Crystal & Space group & Method & Elastic modulus (E) [GPa] \\
\hline
Ca6In2N & Fm-3m & ML-DFT-r2SCAN & 52 \\
Pa3Ge & Pm-3m & ML-DFT-r2SCAN & 138 \\
TaW₂N₃ & #152 & ML-DFT-PBEsol & 558 \\
Th₉Si₅ & #7 & ML-DFT-r2SCAN & 98 \\
FrRb₃Tl₄Cl₁₂ & #122 & ML-r2SCAN+rVV10 & 22 \\
Fe₁₅Ag₅Ru₁₂ & #65 & ML-r2SCAN+rVV10 & 208 \\
Zn4Cu2Ge3 & Pnma & ML-DFT (LDA) & 93 \\
GdYb₂VO₆ & #82 & ML-r2SCAN+U & 178 \\
Al₂Ti₂AsNbO₁₂ & #8 & ML-DFT-r2SCAN & 258 \\
NiIr3Pd3 & I4/m & ML-DFT-r2SCAN & 287 \\
CsRbNaBi & P-3m1 & ML-r2SCAN+rVV10 & 19 \\
Ca4Mg3ZrN6 & R3 & ML-DFT-r2SCAN & 187 \\
Hf₆RhIr & #123 & ML-DFT-r2SCAN & 138 \\
Ca₂MgN₃ & #194 & ML-DFT-r2SCAN & 133 \\
RuOs₂La₆ & #59 & ML-DFT-r2SCAN & 42 \\
Li₂Ni₃SnO₆ & #8 & ML-r2SCAN+U & 203 \\
Nb₃NiIn₃Si₂ & #189 & ML-DFT-r2SCAN & 156 \\
Hf5Al3 & P63/mcm & ML-DFT-r2SCAN & 183 \\
ZrTiPdGe & I-42m & ML-DFT-r2SCAN & 113 \\
ScTh2N3Se & R3m & ML-DFT-r2SCAN & 155 \\
SnP₄Ir₃Ru₂Pt₂ & #8 & ML-DFT-r2SCAN & 227 \\
Cr₃MnAl₂ & #99 & ML-DFT-r2SCAN & 202 \\
Sr₂Hf₃Mg₁₁ZrC₆O₃₃ & #160 & ML-DFT-r2SCAN & 184 \\
CrTiSe₃ & #11 & ML-r2SCAN+rVV10 & 93 \\